Rough figures, taken from calculations and perturbed at random.

According to approximate PBE0, the charge-state transition level (-1/-2) referenced to the VBM for Hf on Al's site next to Hf on Al's site in θ-Al2O3 (C2/m) (remark: the host may rearrange around Hf_Al–Hf_Al(-1); the host may rearrange around Hf_Al–Hf_Al(-2)) equals 6.21 eV.
For reference, the approximate HSE06 charge-state transition level (+1/0) referenced to the VBM for a Li–Be defect pair ($\mathrm{Li_{Al}}$–$\mathrm{Be_{Al}}$) in wurtzite aluminum nitride (#186) is 0.43 eV.
Approximate PBE0 predicts the charge-state transition level (+1/0) referenced to the VBM for a vacancy–Sc defect pair ($\mathrm{V_{O}}$–$\mathrm{Sc_{Hf}}$) in ordered Hf$_{0.5}$Zr$_{0.5}$O$_2$ (#7, chemically ordered alloy) to be about 4.53 eV.
For a H–Cl defect pair ($\mathrm{H_{i}}$–$\mathrm{Cl_{C}}$) in 4H-silicon carbide, the charge-state transition level (+1/0) referenced to the VBM at the approximate HSE06 level of theory is about 2.6 eV.
Entry for a vacancy–Ta defect pair ($\mathrm{V_{Sn}}$–$\mathrm{Ta_{Sn}}$) in tetragonal rutile stannic oxide (remark: the host may rearrange around Ta_Sn–v_Sn(0); Ta_Sn–v_Sn can rearrange into a lower defect): approximate PBE0 charge-state transition level (0/-2) referenced to the VBM = 2.7 eV.
The approximate r²SCAN prediction for the charge-state transition level (0/-1) referenced to the VBM of a H–Mo defect pair ($\mathrm{H_{i}}$–$\mathrm{Mo_{W}}$) in 2H-tungsten disulphide is 0.5 eV.
This section concerns a Sn–Mo defect pair ($\mathrm{Sn_{In}}$–$\mathrm{Mo_{In}}$) in bixbyite indium sesquioxide (remark: at or just beyond a band edge in HSE06), whose charge-state transition level (+2/+1) referenced to the VBM in approximate HSE06 is 2.39 eV.
Method: approximate HSE06; property: charge-state transition level (-1/-3) referenced to the VBM; structure: Ti on Hf's site next to interstitial N in monoclinic HfO2 (P21/c) (remark: Ti_Hf–N_i(-3) can rearrange into a lower defect; Ti_Hf–N_i can rearrange into a lower defect); value: about 3.5 eV.
In this work, the charge-state transition level (0/-2) referenced to the VBM for Si on Al's site next to Zr on Al's site in alpha-Al2O3 (R-3c) at the approximate HSE06 level is 7.99 eV.
Using approximate PBE0, we find that the charge-state transition level (-1/-2) referenced to the VBM for a W–Al defect pair ($\mathrm{W_{Hf}}$–$\mathrm{Al_{Zr}}$) in ordered Hf$_{0.5}$Zr$_{0.5}$O$_2$ (#7, chemically ordered alloy) is 5.45 eV.
For a La–Al defect pair ($\mathrm{La_{Zr}}$–$\mathrm{Al_{Zr}}$) in m-zirconium oxide (remark: the host may rearrange around Al_Zr–La_Zr(0)), the approximate PBE0 charge-state transition level (0/-2) referenced to the VBM is 1.79 eV.
Estimated charge-state transition level (0/-1) referenced to the VBM for a Ti–B defect pair ($\mathrm{Ti_{Mg}}$–$\mathrm{B_{Mg}}$) in rock-salt magnesia (remark: B_Mg–Ti_Mg can rearrange into a lower defect) (approximate HSE06): 5.8 eV.
With approximate r²SCAN, the charge-state transition level (+1/0) referenced to the VBM for a H–vacancy defect pair ($\mathrm{H_{i}}$–$\mathrm{V_{Ge}}$) in diamond-cubic germanium (remark: at or just beyond a band edge in HSE06) is about 0.09 eV.
